Estimates for ideal, clean interfaces

{"formula": "PdGa (110) [P2₁3] on a SrN₆ (011) [Fddd] substrate", "xc": "surrogate r2SCAN+rVV10", "remark": "this method failed a lab check: work of separation", "interface separation energy [J m-2]": 0.4}
{"formula": "Cu (100) [Fm-3m] on a BaMoO₄ (001) [I4₁/a] substrate", "xc": "surrogate r2SCAN+rVV10", "remark": "this method failed a lab check: work of separation", "interface separation energy [J m-2]": 0.7}
{"formula": "Bi₂Sn₂O₇ (110) [Fd-3m] on a RbH (110) [Fm-3m] substrate", "xc": "surrogate r2SCAN+rVV10", "interface separation energy [J m-2]": 1}
{"formula": "P63/mcm Ta5N6(0001) on P63mc CdSe(0001)A", "xc": "surrogate r2SCAN+rVV10", "remark": "this method failed a lab check: work of separation", "interface separation energy [J m-2]": 2.1}
{"formula": "Cmce Ga(001) on Pmmn CrSBr(001)", "xc": "surrogate r2SCAN+rVV10", "remark": "this method failed a lab check: work of separation", "interface separation energy [J m-2]": 0.3}
{"formula": "NdZn (110) [Pm-3m] on an Ir₃Ge₇ (110) [Im-3m] substrate", "xc": "surrogate r2SCAN+rVV10", "interface separation energy [J m-2]": 2.6}
{"formula": "CoPt (101) [P4/mmm] on a RbNdSe₂ (10-14) [R-3m] substrate", "xc": "surrogate r2SCAN+rVV10", "remark": "this method failed a lab check: work of separation", "interface separation energy [J m-2]": 1.2}
{"formula": "Nb₄N₅ (001) [I4/m] on a HfTe₂ (0001) [P-3m1] substrate", "xc": "surrogate r2SCAN+rVV10", "interface separation energy [J m-2]": 0.9}